At the ML-r²SCAN with HSE06's shift level, amorphous Si0.62Zr0.28Ca0.06La0.04Ox (remark: a learned potential made the glass; this method failed a lab check) shows a predicted Tauc gap of 5.87 eV.
According to ML-HSE, a substitutional magnesium impurity at the lithium site in NaLi3SiO4 (I41/a, #88) (remark: further charges may be stable) has a (0/1+) defect level above the top of the valence band of 6.13 eV.